Rough figures, taken from calculations and perturbed at random

Compound  Symmetry  Case  Theory  Remark  Binding energy E<sub>b</sub> (Fermi level at the host's own trapped hole's level, positive if bound) [eV]
polar orthorhombic HfO<sub>2</sub>  Pca2<sub>1</sub>  N<sub>O</sub>-Ti<sub>Hf</sub> complex  approximate HSE06 hybrid DFT  the host may rearrange around N_O–Ti_Hf(+5); the host may rearrange around N_O(+7); N_O(+7) may not be converged; the host may rearrange around Ti_Hf(+2)  0.8